Surrogate-model predictions

{"compound": "Ta2Se3 (10-1) [P21/m]/Mo3Ga (110) [Pm-3n] junction", "method": "estimated r2SCAN+rVV10", "ideal work of separation [J m⁻²]": 2.15}
{"compound": "NiTe2 (0001) [P-3m1]/PdTe (10-10) [P63/mmc] junction", "method": "estimated r2SCAN+rVV10", "ideal work of separation [J m⁻²]": 0.48}
{"compound": "CuSbS2 (001) [Pnma]/LiBr (100) [Fm-3m] junction", "method": "estimated r2SCAN+rVV10", "ideal work of separation [J m⁻²]": 0.34}
{"compound": "MoTe2 (0001) [P63/mmc]/BaGeF6 (11-20) [R-3m] junction", "method": "estimated r2SCAN+rVV10", "ideal work of separation [J m⁻²]": 0.21}
{"compound": "SrTiO3 (100) [Pm-3m]/GeTe (100) [Fm-3m] junction", "method": "estimated r2SCAN+rVV10", "ideal work of separation [J m⁻²]": 0.6}
{"compound": "Fe (110) [Im-3m]/W (111) [Pm-3n] junction", "method": "estimated r2SCAN+rVV10", "ideal work of separation [J m⁻²]": 5.2}
{"compound": "ZnO (11-20) [P63mc]/GaN (110) [F-43m] junction", "method": "estimated r2SCAN+rVV10", "ideal work of separation [J m⁻²]": 2.01}
{"compound": "Hf3Ge (100) [P42/n]/Ca (100) [Fm-3m] junction", "method": "estimated r2SCAN+rVV10", "ideal work of separation [J m⁻²]": 1.9}
{"compound": "InTe (100) [Fm-3m]/CaMg2Sb2 (10-11) [P-3m1] junction", "method": "estimated r2SCAN+rVV10", "remark": "this method failed a lab check: work of separation", "ideal work of separation [J m⁻²]": 0.58}
{"compound": "P63/mmc Ru(0001) on Pm-3m ScAl3(110)", "method": "estimated r2SCAN+rVV10", "ideal work of separation [J m⁻²]": 3.81}
{"compound": "BaPd (010) [Cmcm]/YSi (111) [Cmcm] junction", "method": "estimated r2SCAN+rVV10", "ideal work of separation [J m⁻²]": 0.99}
{"compound": "Co2MnGe (110) [Fm-3m]/YSi2 (10-10) [P6/mmm] junction", "method": "estimated r2SCAN+rVV10", "ideal work of separation [J m⁻²]": 3.07}
{"compound": "Ta3N5 (011) (pseudobrookite structure)–Al (001) interface", "method": "estimated r2SCAN+rVV10", "remark": "this method failed its lab check", "ideal work of separation [J m⁻²]": 1.39}
{"compound": "Fm-3m Al(110) on I4/mcm CoSn2(100)", "method": "estimated r2SCAN+rVV10", "ideal work of separation [J m⁻²]": 1.81}
{"compound": "SnO2 (110) (rutile structure)–NiAl (110) interface", "method": "estimated r2SCAN+rVV10", "remark": "this method failed a lab check: a work of adhesion's change between two substrates", "ideal work of separation [J m⁻²]": 1.76}
{"compound": "CaAg (010) [Cmcm]/BaTiO3 (100) [P4mm] junction", "method": "estimated r2SCAN+rVV10", "remark": "this method failed a lab check: work of separation", "ideal work of separation [J m⁻²]": 2.15}
{"compound": "Na (110) [Im-3m]/MgRh2O4 (100) [Fd-3m] junction", "method": "estimated r2SCAN+rVV10", "remark": "this method failed a lab check: work of separation", "ideal work of separation [J m⁻²]": 3.13}
{"compound": "Ti2C (111) [Fd-3m]/Ti2GaN (0001) [P63/mmc] junction", "method": "estimated r2SCAN+rVV10", "ideal work of separation [J m⁻²]": 5.76}
{"compound": "PtCoO2 (01-12) [R-3m]/Mg2NF (101) [I41/amd] junction", "method": "estimated r2SCAN+rVV10", "remark": "this method failed a lab check: work of separation", "ideal work of separation [J m⁻²]": 0.97}
{"compound": "NbSb2 (20-1) [C2/m]/SnO2 (101) [P42/mnm] junction", "method": "estimated r2SCAN+rVV10", "remark": "this method failed a lab check: work of separation", "ideal work of separation [J m⁻²]": 1.4}
{"compound": "MnPt (001) [P4/mmm]/AuSn (10-10) [P63/mmc] junction", "method": "estimated r2SCAN+rVV10", "ideal work of separation [J m⁻²]": 2.44}
{"compound": "Pd3Sn (110) [Pm-3m]/NaErS2 (10-14) [R-3m] junction", "method": "estimated r2SCAN+rVV10", "remark": "this method failed a lab check: work of separation", "ideal work of separation [J m⁻²]": 1.39}
{"compound": "I4/mcm CuAl2(110) on Pnma SrNbO3(010)", "method": "estimated r2SCAN+rVV10", "ideal work of separation [J m⁻²]": 1.92}
{"compound": "Bi2O2Te (103) [I4/mmm]/AgScO2 (01-12) [R-3m] junction", "method": "estimated r2SCAN+rVV10", "ideal work of separation [J m⁻²]": 0.81}
{"compound": "MnAs (10-10) [P63/mmc]/BAs (110) [F-43m] junction", "method": "estimated r2SCAN+rVV10", "remark": "this method failed a lab check: work of separation", "ideal work of separation [J m⁻²]": 1.21}
{"compound": "BaNb4O6 (001) [P4/mmm]/YIr2 (110) [Fd-3m] junction", "method": "estimated r2SCAN+rVV10", "ideal work of separation [J m⁻²]": 1.94}
{"compound": "P63/mmc Hf(0001) on Fm-3m HgF2(100)", "method": "estimated r2SCAN+rVV10", "remark": "this method failed a lab check: work of separation", "ideal work of separation [J m⁻²]": 5.91}
{"compound": "LuMg (100) [Pm-3m]/Co (10-10) [P63/mmc] junction", "method": "estimated r2SCAN+rVV10", "ideal work of separation [J m⁻²]": 3.6}
{"compound": "Fm-3m PbF2(110) on F-43m CdTe(110)", "method": "estimated r2SCAN+rVV10", "ideal work of separation [J m⁻²]": 0.22}
{"compound": "NbN (10-12) [P-6m2]/ZnGeAs2 (100) [I-42d] junction", "method": "estimated r2SCAN+rVV10", "remark": "this method failed a lab check: work of separation", "ideal work of separation [J m⁻²]": 3.16}
{"compound": "CdSe (110) [F-43m]/K3Bi (0001) [P63/mmc] junction", "method": "estimated r2SCAN+rVV10", "ideal work of separation [J m⁻²]": 0.57}
{"compound": "Sn (110) [I41/amd]/CaSe (100) [Fm-3m] junction", "method": "estimated r2SCAN+rVV10", "remark": "this method failed a lab check: work of separation", "ideal work of separation [J m⁻²]": 0.45}